Task: estimate the ML-DFT (PBEsol) result for ZnSi4C4O [P3m1].
Answer: formation enthalpy -0.55 eV atom⁻¹